Machine-learning estimates, not calculations

formula	theory	remark	result
Pnma NdRhO3(100) on Fddd Sc2Se3(001)	ML-predicted r2SCAN+rVV10	-	work of separation (WoS) 1.74 J/m²
P3̄1c Ti₃O(0001)/Im3̄m W(110)	ML-predicted r2SCAN+rVV10	-	work of separation (WoS) 5.94 J/m²
P6422 TaSi2(0001) on R-3m Bi2Se3(0001)	ML-predicted r2SCAN+rVV10	this method failed a lab check: work of separation	work of separation (WoS) 0.87 J/m²
P3̄m1 Ni₂In₃(0001)/Fm3̄m Au(111)	ML-predicted r2SCAN+rVV10	-	work of separation (WoS) 2.21 J/m²
Pnnm CaCl₂(100)/Pmn2₁ Cu₂CdSiSe₄(010)	ML-predicted r2SCAN+rVV10	-	work of separation (WoS) 0.29 J/m²
I4/mmm Sr₂ZnN₂(001)/Pnma CuSbS₂(001)	ML-predicted r2SCAN+rVV10	-	work of separation (WoS) 0.99 J/m²
Pm-3m VRh3(110) on R-3 La4Ti3O12(10-14)	ML-predicted r2SCAN+rVV10	this method failed a lab check: work of separation	work of separation (WoS) 1.84 J/m²
P6̄2m Pt₂Ge(101̄0)/R3̄c Ni₃C(112̄3)	ML-predicted r2SCAN+rVV10	-	work of separation (WoS) 3.62 J/m²
Fe(110)/NiSi(210)	ML-predicted r2SCAN+rVV10	this method has passed no lab check, and failed one on pairs that react	interfacial cleavage energy 3.6 J/m²
P6₃/mmc CrSb(0001)/P6₃/mmc WSe₂(0001)	ML-predicted r2SCAN+rVV10	this method failed a lab check: work of separation	work of separation (WoS) 0.58 J/m²
Cmcm ScGe(111)/Fm3̄m RbI(110)	ML-predicted r2SCAN+rVV10	this method failed a lab check: work of separation	work of separation (WoS) 0.36 J/m²
I4/mmm Pt₂Si(100)/Pnma GdScO₃(001)	ML-predicted r2SCAN+rVV10	this method failed a lab check: work of separation	work of separation (WoS) 1.89 J/m²